Estimates for ideal, clean interfaces

- BeSiN2 (010)/K3P (0001) stack: ML-predicted r2SCAN+rVV10 work of separation 0.7 J/m²
- Nb21S8 (100)/AlInN2 (010) [wurtzite (10-10)] stack: ML-predicted r2SCAN+rVV10 (remark: this method failed a lab check: work of separation) work of separation 3.1 J/m²
- Ag (111) bonded to monoclinic tungsten trioxide-type WO3 (010): ML-predicted r2SCAN+rVV10 (remark: this method failed a lab check: a work of adhesion's change between two substrates) work of separation 0.6 J/m²
- P4/nmm LaOBr(001) on R-3m RbSmS2(0001): ML-predicted r2SCAN+rVV10 work of separation 0.2 J/m²